formula & space group & functional & longitudinal acoustic velocity [km/s] \\
\hline
CsCd(CO3)F & Cm & ML-r2SCAN & 3.83 \\
Zr2Mo3Cr & R-3m & ML-r2SCAN & 5.46 \\
Ca2In3Ga3 & Pmmm & ML-r2SCAN & 3.81 \\
SrBa2Sn3Te6 & C2/m & ML-r2SCAN+rVV10 & 3.35 \\
MnZrCoSn & F-43m & ML-r2SCAN & 4.80 \\
BaPtGa2Pb & I4mm & ML-r2SCAN & 3.24 \\
Ba4SiAs4 & P-43n & ML-r2SCAN+rVV10 & 3.78 \\
Ca8Ni4BiSbC10 & C2/m & ML-r2SCAN & 5.40 \\